# Values estimated by a neural network for materials that may not exist

We ran ML-r²SCAN+rVV10 with HSE06 band edges on TiAl(101)/AlPO4(10−12) (berlinite type) and found that its φ_Bn is 2.55 eV. When Cu(001) on NaF(110) (rock salt structure) is calculated with ML-r²SCAN+rVV10 with HSE06 band edges, the φ_Bn is 3.41 eV. We ran ML-r²SCAN+rVV10 with HSE06 band edges on In(101) on Na2O(110) (antifluorite structure) and found that its φ_Bn is 0.44 eV. We ran ML-r²SCAN+rVV10 with HSE06 band edges on Fe(110)/LaScO3(010) (orthorhombic perovskite type) and found that its φ_Bn is 2.62 eV. When Ca(111)/BaO-terminated BaZrO3(001) (cubic perovskite type) is calculated with ML-r²SCAN+rVV10 with HSE06 band edges, the φ_Bn is 0.32 eV. When Pt3Sn(111)/SrMoO4(001) (scheelite type) is calculated with ML-r²SCAN+rVV10 with HSE06 band edges, the φ_Bn is 1.35 eV. We ran ML-r²SCAN+rVV10 with HSE06 band edges on Rh(001)/YTaO4(010) (M′-fergusonite type) and found that its φ_Bn is 1.57 eV. When RuAl(110)/Y2SiO5(−111) (X2 oxyorthosilicate type) is calculated with ML-r²SCAN+rVV10 with HSE06 band edges, the φ_Bn is 2.88 eV. When Sb(0001)/BaWO4(001) (scheelite type) is calculated with ML-r²SCAN+rVV10 with HSE06 band edges, the φ_Bn is 2.57 eV. We ran ML-r²SCAN+rVV10 with HSE06 band edges on CuPd(110)/ThO2(111) (fluorite type) and found that its φ_Bn is 2.87 eV. When Pb(001)/BaF2(111) (fluorite type) is calculated with ML-r²SCAN+rVV10 with HSE06 band edges, the φ_Bn is 3.50 eV. When Ir(111) on MgWO4(−111) (wolframite structure) is calculated with ML-r²SCAN+rVV10 with HSE06 band edges, the φ_Bn is 1.30 eV. When Pd(001) on NaF(001) (rock salt structure) is calculated with ML-r²SCAN+rVV10 with HSE06 band edges, the φ_Bn is 4.47 eV. When Pd(001)/Ta2O5(111) (B-type pentoxide type) is calculated with ML-r²SCAN+rVV10 with HSE06 band edges, the φ_Bn is 1.59 eV. When Cu3Au(111) on BeO(11−20) (wurtzite structure) is calculated with ML-r²SCAN+rVV10 with HSE06 band edges, the φ_Bn is 5.30 eV. When Bi(0001) on In2O3(11−20) (corundum structure) is calculated with ML-r²SCAN+rVV10 with HSE06 band edges, the φ_Bn is -0.42 eV.